Surrogate-model predictions for known or invented materials (not simulated directly)

At the ML-DFT-r2SCAN level, the Tl₃Zn/amorphous ZrO₂ interface (remark: a learned potential made the glass) shows a W_sep (unrelaxed) of 0.36 J/m2.

According to ML-DFT-r2SCAN, the crystalline Ru₃Rh/amorphous HfO₂ interface, with 2 interfacial O atoms per nm² (remark: a learned potential made the glass) has a W_sep (unrelaxed) of 1.64 J/m2.

At the ML-DFT-r2SCAN level, the Ca₃Ta/amorphous Al₂O₃ interface (remark: a learned potential made the glass) shows a W_sep (unrelaxed) of 2.85 J/m2.

At the ML-DFT-r2SCAN level, the Tc₃Si/amorphous ZrO₂ interface (remark: a learned potential made the glass) shows a W_sep (unrelaxed) of 2.14 J/m2.

At the ML-DFT-r2SCAN level, the Bi₃Tc/amorphous ZrO₂ interface (remark: a learned potential made the glass) shows a W_sep (unrelaxed) of 0.16 J/m2.

According to ML-DFT-r2SCAN, crystalline Tc3Nb on amorphous Al2O3 with 7 O/nm² between them (remark: a learned potential made the glass) has a W_sep (unrelaxed) of 2.08 J/m2.

According to ML-DFT-r2SCAN, the crystalline PtZrSb₂/amorphous ZrO₂ interface (remark: a learned potential made the glass) has a W_sep (unrelaxed) of 1.56 J/m2.

At the ML-DFT-r2SCAN level, crystalline TaN on amorphous HfSiO4 (remark: a learned potential made the glass) shows a W_sep (unrelaxed) of 0.75 J/m2.

According to ML-DFT-r2SCAN, the crystalline TiZr/amorphous Al₂O₃ interface (remark: a learned potential made the glass) has a W_sep (unrelaxed) of 4.23 J/m2.

According to ML-DFT-r2SCAN, the Nb₃Ti/amorphous HfO₂ interface, with 7 interfacial O atoms per nm² (remark: a learned potential made the glass) has a W_sep (unrelaxed) of 3.10 J/m2.

At the ML-DFT-r2SCAN level, VW on amorphous Al2O3 (remark: a learned potential made the glass) shows a W_sep (unrelaxed) of 2.82 J/m2.

According to ML-DFT-r2SCAN, the Pd₃Mo/amorphous HfO₂ interface (remark: a learned potential made the glass) has a W_sep (unrelaxed) of 1.37 J/m2.